Estimates, from a fitted model

For each compound: ML-estimated band gap [eV]; ML-estimated high-frequency relative permittivity; ML-estimated melting point [kelvins]; ML-estimated thermal conductivity [W/(m K)]; ML-estimated atomic volume Ω [Å^3]
AsOsSe | 0.99, 16.1, 1665, 11, 17.49
Al2BaSiS6 | 4.05, 4.71, 1398, 1.1, 22.7
Sr0.1Bi1.9Te1.22Se0.98S0.74 (No. 166) | 0.37, 21.1, 965, 0.63, 30.1
Rb2Nb2BeS11 | 1.98, 5.1, 1020, 1.1, 24.6
EuLi2SiS4 | 2.68, 4.48, 1358, 1.9, 20.2
Zn0.4Mg0.6O | 5.32, 3.38, 2150, 6.8, 9.63
Sm3Mo0.98Te0.02O7 | 1.85, 4.64, 2022, 1.4, 13.82
CrSeS4 | 1.19, 7.2, 735, 3.0, 21.6
AgBiCl2Se6 | 1.41, 8.8, 699, 0.45, 26.1
BiCr0.22Mn0.78O3 | 1.34, 6.7, 1386, 1.6, 12.66
Cs0.4K0.6Be2B3O7 | 6.85, 2.40, 1249, 3.3, 11.46
In1.7Cu0.2S2.8 | 1.66, 6.7, 1264, 2.0, 22.6
Au3Te(ClO2)3 (P63/m) | 1.95, 4.65, 614, 2.5, 18.56
Fe2W3O8 | 1.10, 5.7, 1667, 5.3, 11.21
EuNaO2 (No. 61) | 3.53, 3.70, 1868, 4.5, 14.43
In1.93Cu0.07Se2.8 | 1.49, 7.0, 1135, 1.4, 28.2
Lu4C2Se3 (No. 12) | 1.19, 8.1, 2090, 5.5, 20.4
PtRb3Se2Te2Y | 1.39, 5.5, 1260, 0.8, 33.2
MoCoGdCaO6 | 1.17, 5.2, 1693, 2.0, 11.94
CaTaAsO2 | 0.90, 10.0, 1933, 2.7, 15.70
Sr4Si3O9Cl2 | 6.38, 2.78, 1851, 2.1, 16.12
Ag3Sm2TlSe5 (No. 63) | 1.41, 8.8, 1259, 0.47, 25.1
Sc2Sn(GeSe3)2 (P21/c) | 0.96, 11.0, 1161, 1.0, 24.3
LiBi3Cl2S0.4O3.6 | 2.61, 5.4, 1017, 0.9, 17.88